A fitted model's guesses for possibly hypothetical materials (not first-principles results):

Calculations on vacancy-mediated N self-diffusion in cubic aluminum nitride (F4̄3m) (ion charge: -3, path: the easiest) with ML-r2SCAN on a learned potential's paths yield an E_m of 3.19 eV.